Estimated by a model fitted to DFT

formula & method & remark & work of separation [J/m²] \\
\hline
NbSe$_{2}$(0001) (P6$_{3}$/mmc) on top of YNi$_{2}$(100) (Fd$\bar{3}$m) & ML-r²SCAN+rVV10 & - & 2.18 \\
TaO$_{2}$(110) (P4$_{2}$/mnm) on top of BiOCl(001) (P4/nmm) & ML-r²SCAN+rVV10 & this method failed a lab check: work of separation & 0.64 \\
Pnma Sb2Se3(100) on P213 ZrOS(110) & ML-r²SCAN+rVV10 & - & 0.4 \\
YGe$_{3}$(010) (Cmcm) on top of TaMoN(001) (P4/nmm) & ML-r²SCAN+rVV10 & - & 1.82 \\
Pmmn TaNi3(001) on P6222 NbGe2(0001) & ML-r²SCAN+rVV10 & - & 4.51 \\
Ta$_{3}$B$_{2}$(110) (P4/mbm) on top of IrF$_{3}$(0001) (R$\bar{3}$c) & ML-r²SCAN+rVV10 & this method failed a lab check: work of separation & 5.49 \\
P63/mmc Ti(10-11) on Cmcm TiSi2(021) & ML-r²SCAN+rVV10 & - & 4.11 \\
Im-3m V(110) on Fm-3m YB12(110) & ML-r²SCAN+rVV10 & - & 5.84 \\